# Output of a DFT surrogate

We ran ML-r2SCAN+rVV10 on CaPt2Ag3 in Cmmm, No. 65 and found that its shear modulus is 46.2 GPa.